| Compound | Symmetry | Functional | Valence-band spin-splitting coefficient α [eV Å] |
|---|---|---|---|
| KAlSe2 | C2/c | ML-r²SCAN with spin–orbit coupling | 0.0000 |
| Hg3ZrO2F6 | P-3m1 | ML-r²SCAN with spin–orbit coupling | 0.0000 |
| K11In(PO4)4 | P1 | ML-r²SCAN with spin–orbit coupling | 0.0546 |
| Mg2CdF6 | P-31m | ML-r²SCAN with spin–orbit coupling | 0.0000 |
| LaGa2AlTe6 | P-3 | ML-r²SCAN with spin–orbit coupling | 0.0000 |
| LaO2 | P42/mcm | ML-r²SCAN with spin–orbit coupling | 0.0000 |
| NaYbI3 | Pnma | ML-r²SCAN with spin–orbit coupling | 0.0000 |
| ordered IrSb1.5As1.5 | R-3 | ML-r²SCAN with spin–orbit coupling | 0.0000 |
| CsHg4AsP2 | R-3m | ML-r²SCAN with spin–orbit coupling | 0.0000 |
| BaB2Te2Se6 | P-1 | ML-r²SCAN with spin–orbit coupling | 0.0000 |
| S17H17As3 | P-1 | ML-r²SCAN with spin–orbit coupling | 0.0000 |
| CsGdTe2 | R-3m | ML-r²SCAN with spin–orbit coupling | 0.0000 |
| CsNdTe2 | R-3m | ML-r²SCAN with spin–orbit coupling | 0.0000 |
| GaCoP3Rh3O15 | C2/m | ML-r²SCAN with spin–orbit coupling | 0.0000 |
| CaHI | P4/nmm | ML-r²SCAN with spin–orbit coupling | 0.0000 |
| CaAs2SiO8 | C2/m | ML-r²SCAN with spin–orbit coupling | 0.0000 |
| CsOsO3N | Pnma | ML-r²SCAN with spin–orbit coupling | 0.0000 |
| ZnC4O4 | I41/amd | ML-r²SCAN with spin–orbit coupling | 0.0000 |
| C6H7ClB2O2 | P-1 | ML-r²SCAN with spin–orbit coupling | 0.0000 |
| double perovskite Ca2GaTaO6 | - | ML-r²SCAN with spin–orbit coupling | 0.0000 |
| Cs2K4Lu4Np2O15 | P21/m | ML-r²SCAN with spin–orbit coupling | 0.0000 |
| RbKCeCl6 | P-31c | ML-r²SCAN with spin–orbit coupling | 0.0000 |
| ZnAlGaSe3S | P1 | ML-r²SCAN with spin–orbit coupling | 0.1311 |
| MgGe3Br8 | R-3m | ML-r²SCAN with spin–orbit coupling | 0.0000 |